Values estimated by a neural network for materials that may not exist (not first-principles results)

## BrH$_{11}$O$_2$Pb$_{15}$S (space group P-1, triclinic)
ML-r2SCAN+rVV10 results
hole effective mass: 0.7 m_e

## intermetallic Gd$_9$Lu$_6$Al$_3$Zn$_4$ (space group P4/mmm, tetragonal), (212) face
ML-DFT (r2SCAN) results
electron work function: 3.4 eV

## a-Sn$_{39}$Te$_{61}$
ML-hybrid DFT (HSE06) results
remark: a learned potential made the glass
estimated E$_g$ excluding tail states: 1.2 eV

## amorphous Sb14Se5Te72S9
ML-r2SCAN with HSE06's shift results
remark: a learned potential made the glass; this method failed a lab check
estimated band gap energy by the Tauc method: 0.6 eV

## TlHgS (thallium mercury sulfide) (space group C2/m, monoclinic), (201) face
ML-DFT (r2SCAN) results
surface energy γ: 0.1 J/m^2

## ZrZn2Sn (space group P4/mmm)
ML-DFT (r2SCAN) results
formation enthalpy: -0.3 eV atom⁻¹

## W$_{26}$O$_{53}$ (tungsten oxide) (space group P1, triclinic)
ML-r2SCAN+D4 results
incompressibility: 171 GPa

## I4/mmm Y2BiO2(101) on Fm-3m Rb2PbCl6(100)
ML-r2SCAN+rVV10 with HSE06 band edges results
remark: this method failed a lab check
n-type SBH: 0.3 eV

## Ba$_4$PtO$_6$ (barium platinum oxide) (space group R-3c, rhombohedral), (12-32) face
ML-DFT (r2SCAN) results
surface energy γ: 0.9 J/m^2

## amorphous Hf58B28Si14 oxide
ML-r2SCAN+rVV10 results
remark: a learned potential made the glass
formation energy per atom: -3.3 eV atom⁻¹

## intermetallic Gd$_2$Mg$_3$ZnGa$_4$ (space group P-4m2, tetragonal)
ML-DFT (r2SCAN) results
ħω_p: 4.0 eV

## Al$_{0.25}$Ga$_{0.75}$As$_{0.375}$P$_{0.625}$/In$_{0.1875}$Al$_{0.8125}$As$_{0.0625}$P$_{0.9375}$ heterojunction (substrate: Zn$_{0.125}$Mg$_{0.875}$Se(110))
ML-HSE06 + SOC results
remark: this method failed a lab check
valence band step from the second layer to the first layer: 0.5 eV

## AlCrLa$_2$S$_3$Se$_3$ (space group P1, triclinic)
ML-DFT (r2SCAN) results
estimated energy gap: 1.2 eV

## polar orthorhombic zirconia, N$_\text{O}$ center
ML-DD-RSH-CAM results
remark: further charges may be stable
(0/-1) defect level above the top of the valence band: 3.0 eV

## amorphous 89.5SiO$_2$·10.5Sc$_2$O$_3$
ML-DFT (r2SCAN) results
remark: a learned potential made the glass
formation energy per atom: -3.0 eV atom⁻¹

## LiZnP(110)/La$_2$Sn$_2$O$_7$(100)
ML-r2SCAN+rVV10 results
remark: this method failed a lab check
work of separation: 1.7 J/m^2

## Li2Ge2S5 (space group Imm2)
ML-DFT (r2SCAN) results
electronic contribution to the dielectric constant from r2SCAN: 4.8

## FHf$_7$N$_{11}$Ti (space group Cm, monoclinic)
ML-DFT-PBEsol results
formation enthalpy: -1.7 eV atom⁻¹

## Cs$_6$F$_{20}$Li$_2$Ni$_3$Zn (space group C2/m, monoclinic)
ML-r2SCAN+U results
m$_e$*: 19 m_e

## As$_2$HgO$_8$Ti (space group C2/m, monoclinic), temperature: 300 K
ML-r2SCAN+U results
phonon thermal conductivity of the isotopically pure crystal: 2.2 W/(m·K)

## amorphous Ge53Al47 oxynitride with 8% N
ML-DFT (r2SCAN) results
remark: a learned potential made the glass
estimated band gap including tail states: 3.2 eV

## S$_7$Sc$_{15}$Se$_{14}$ (space group R-3m, rhombohedral), (10-17) face
ML-DFT (LDA) results
electron work function: 4.5 eV

## Tl$_3$In$_2$GaI$_6$ (thallium indium gallium iodide) (space group P2$_1$, monoclinic), (10-5) face
ML-r2SCAN+rVV10 results
surface energy γ: 0.2 J/m^2

## B$_2$CaO$_6$Sn (space group R-3, rhombohedral), Sr$_\text{Ca}$ center, at the allowed chemical potentials that minimize its formation energy
ML-r2SCAN with HSE06 band edges results
remark: further charges may be stable
formation energy (E$_F$ = E$_g$/2): 0.2 eV